Estimates, from a fitted model

# ML-estimated band gap [electron volts]; ML-estimated Debye temperature θ_D [K]
CsCd4Ga5Se12, 2.3 190
BaCaGe, 0.8 220
CsSm0.09Y0.91GeSe4 (space group No. 19), 2.2 170
Ca2Ge0.96C0.04O4, 5.5 470
Sm(RbS)3, 3.1 180
TlC3P2S10, 2.8 190
Mg2AgC9N13, 4.4 300
lithium ytterbium sulfide, 2.7 300